Predictions of a model fitted to DFT for known or invented materials (not calculations).

ML-r2SCAN gives Ba3Co8As in R3m, No. 160 a shear modulus of 17.6 GPa.
ML-r2SCAN+rVV10 predicts that BL TiCl2 (remark: this method failed a lab check) has a work of separation of 0.198 J/m².
ML-r2SCAN predicts that La2ZnAl6Ag4 in R-3m has a plasma frequency of 3.94 eV.
ML-r2SCAN+rVV10 gives BL SnTeSe3 (remark: this method failed a lab check) a work of separation of 0.307 J/m².
an ML model of a learned potential predicts that amorphous Sb21Si10Se69 has a density of 4.48 g/cm³.
ML-r2SCAN+U gives HfV2O5 in C2/c a shear modulus of 87 GPa.
ML-HSE06 predicts that Li2AgSbS4 in I-4 has a predicted band gap of 2.54 eV.
ML-r2SCAN+rVV10 predicts that a neutral O vacancy in C7H8ClNO in P21/c (O-rich) has a formation energy of 2.80 eV.
ML-r2SCAN+rVV10 predicts that amorphous Al79Hf21 oxynitride with 50% N (remark: a learned potential made the glass) has a formation energy of -2.32 eV/atom.
ML-r2SCAN+U predicts that a ZrMoO4(105) slab in I41/amd, No. 141 (from the bulk band edges) has an ionization energy of 6.38 eV.
ML-HSE06 gives YPd4Ga3 in Pmma a predicted band gap of 0.00 eV.
ML-HSE06 gives AcCuIH in P3m1, No. 156 a predicted band gap of 2.03 eV.
ML-r2SCAN with HSE06 band edges gives the Si (111)/ZrCu5 interface, with segregated La (remark: this method failed a lab check) an electron barrier of 0.29 eV.
ML-r2SCAN+rVV10 predicts that an Y3AlSi2(001) slab in Immm, No. 71 has a work function of 2.59 eV.
ML-r2SCAN predicts that glassy Ca/P-doped SiO2 (15 cation % Ca and 5 cation % P) (remark: a learned potential made the glass) has a static dielectric constant of 5.12.
ML-r2SCAN gives Bi2Sb2SO7 in P-4m2, No. 115 a shear modulus of 33.9 GPa.
ML-r2SCAN gives AgCr2As2S4 in P3m1 a bulk modulus of 56 GPa.
ML-r2SCAN with HSE06 band edges predicts that Cl on O's site in MgTi2O5 in Cmcm (remark: further charges may be stable) has a transition level above valence band (+1/0) of 4.01 eV.
ML-r2SCAN with HSE06's shift gives glassy germanium-arsenic-antimony-tellurium (20 at.% Ge, 12 at.% As, 9 at.% Sb and 59 at.% Te) (remark: a learned potential made the glass; this method failed a lab check) a predicted Tauc gap of 0.60 eV.
ML-r2SCAN with HSE06 band edges gives an O monovacancy (V_O) in In2Cr3O12 in Pbcn, No. 60 (growth conditions giving the lowest defect formation energy) (remark: further charges may be stable) a formation energy with Fermi level in mid gap of 1.01 eV.
ML-r2SCAN+rVV10 predicts that a cubic Cu (111)/cubic CaSe (100) stack (remark: this method failed a lab check) has a work of separation of 0.96 J/m².
ML-r2SCAN gives Ca4Ga6MoO16 in I-4m2, No. 119 a formation energy of -2.47 eV per atom.
ML-r2SCAN predicts that the (110) surface of Ba4Te3S in Pmc21 has an ionization energy of 4.64 eV.
ML-r2SCAN+rVV10 predicts that In2(TeO4)3·5H2O in P-1 has an electron effective mass of 0.63 electron masses.